NaSrB₉O₁₅ (No. 161) by ML-r²SCAN shifted to the HSE06 gap → ordinary refractive index at 589 nm 1.55